All results below come from a machine-learned surrogate that estimates what the named method would give; none is a calculation or measurement. Some random noise has been added.

Checked the ML-predicted DFT (r2SCAN) interface segregation energy for an interstitial niobium atom at the buried interface of Pt₃Sn (relaxed from COD 1523555)-covered Ge(001) (remark: an idealized interface) and got -2.5 eV.
ML-predicted DFT (r2SCAN) solute segregation energy (energy with the dopant at its preferred interface site less that with it in the semiconductor) for an interstitial palladium atom where RhGa (relaxed from COD 1540930) meets Si(111) (remark: an idealized interface): -1.0 eV.
Density functional theory with ML-predicted DFT (r2SCAN) puts the bulk-to-interface transfer energy (dopant energy at the best interface site minus that in the semiconductor) for Lu₅Si₃ on Ge(001) with tellurium on a host lattice site at the interface (remark: an idealized interface) at -2.5 eV.
Entry for an extra scandium atom between lattice sites at the plane of contact between EuSi₂ and Ge(110) (remark: an idealized interface): ML-predicted DFT (r2SCAN) segregation energy (energy change on moving the dopant from inside the semiconductor to its most stable interface site) = -2.2 eV.
Question: For an extra chlorine atom between lattice sites at the buried interface of Pb (fcc)-covered Si(111) (remark: an idealized interface), what is the segregation energy (final minus initial energy as the dopant leaves the semiconductor interior for the best interface site) in ML-predicted DFT (r2SCAN)? Answer: -4.4 eV.
In the case of the Zn_i defect at an interface site in the Ta₅B₆/Si(110) stack (remark: an idealized interface), the segregation energy (best interface site versus semiconductor bulk, negative values favour pile-up) from ML-predicted DFT (r2SCAN) is about -2.3 eV.
System: an interface between NiGa and Si(001) containing tellurium occupying one Si site (remark: an idealized interface); functional: ML-predicted DFT (r2SCAN); energy of segregation (dopant at the optimal interface site minus dopant in the semiconductor): about -1.18 eV.
Modelling the Li_i defect where TiB (relaxed from COD 9008946) meets Si(001) (remark: an idealized interface) with ML-predicted DFT (r2SCAN), one finds that the segregation energy (final minus initial energy as the dopant leaves the semiconductor interior for the best interface site) is -0.5 eV.
For one bismuth atom in place of a host Si atom at the junction of a-Ho₂Si₂O₇ and Si(001) (remark: an idealized interface; a learned potential made the glass), the segregation energy per atom (most stable interface position minus a position inside the semiconductor) expected from ML-predicted DFT (r2SCAN) is about -0.7 eV.
ML-predicted DFT (r2SCAN) predicts the energy of segregation (dopant at the optimal interface site minus dopant in the semiconductor) for TiB on Si(110) with selenium substituting for Si at the interface (remark: an idealized interface) to be about -2.7 eV.
For the gold interstitial at the junction of Sr and Ge(111) (remark: an idealized interface), we find the ML-predicted DFT (r2SCAN) segregation energy (dopant energy at the best interface site minus that inside the semiconductor) to be -3.38 eV.
ML-predicted DFT (r2SCAN) predicts the segregation energy (energy change on moving the dopant from inside the semiconductor to its most stable interface site) for an extra tungsten atom between lattice sites at the junction of Zr₅Ge₃ and Si(111) (remark: an idealized interface) to be -3.3 eV.
If ML-predicted DFT (r2SCAN) is used for phosphorus on a host lattice site in the interfacial region of Sn/SiGe(110) (remark: an idealized interface), the resulting interfacial dopant segregation energy is -1.0 eV.
The segregation energy (minimum dopant energy over interface sites minus its energy within the semiconductor) for arsenic substituting for Si at the buried interface of V₃Si-covered SiGe(001) (remark: an idealized interface), according to ML-predicted DFT (r2SCAN), is -1.11 eV.
In the case of the W_i defect at the plane of contact between ZrAg (relaxed from COD 1509569) and Si(001) (remark: an idealized interface), the segregation energy per dopant atom from ML-predicted DFT (r2SCAN) is -3.6 eV.
The entry for the zinc-on-Si substitution at an interface site in the a-Y₀.₆B₀.₄O₁.₅/Si(001) stack (remark: an idealized interface; a learned potential made the glass) records the ML-predicted DFT (r2SCAN) energy of segregation (dopant at the optimal interface site minus dopant in the semiconductor) as about -0.1 eV.
